ML-DFT-r2SCAN gives AgF10Li3ORu2 (Pm) a mh* of 14.3 m_0.

ML-DFT-r2SCAN gives AgB2Ga2O7 (P2_1) a mh* of 8.0 m_0.

ML-r2SCAN+rVV10 gives Br24Ga4Rh3Sc (P-1) a mh* of 8.0 m_0.

ML-HSE06 with spin-orbit coupling where it matters, averaged at 300 K, over all directions gives BeGa2S6Se4 (Cc) a HSE06 mean hole effective mass mh* of 2.11 m_0.

ML-DFT-r2SCAN gives BaO19Ti8Zn2 (P1) a mh* of 8.3 m_0.

ML-r2SCAN+U gives GaO9V3 (Cc) a mh* of 6.7 m_0.

ML-DFT-r2SCAN predicts that CsF6SbSn (P3) has a mh* of 5.5 m_0.

ML-DFT-r2SCAN predicts that LiS2Sc (R-3m) has a mh* of 0.75 m_0.

ML-r2SCAN+rVV10 predicts that C6H12MnN8F4 (P-1) has a mh* of 12.9 m_0.

ML-DFT-r2SCAN predicts that Ca2O7Ru2 (Ima2) has a mh* of 3.4 m_0.

ML-DFT-r2SCAN predicts that CaO6SnTi2 (Cmc2_1) has a mh* of 2.18 m_0.

ML-r2SCAN+U gives BaSc2CoF11 (C2/m) a mh* of 23.9 m_0.

ML-r2SCAN+rVV10 gives Zr3H4C3S5O2 (I-43m) a mh* of 2.43 m_0.

ML-DFT-r2SCAN gives O6ThTi2 (C2/c) a mh* of 3.01 m_0.

ML-DFT-r2SCAN predicts that LaN5Sr3W (P1) has a mh* of 3.4 m_0.

ML-DFT-r2SCAN predicts that Li2N8OSc2Sr4Ta2 (P2_1/c) has a mh* of 2.23 m_0.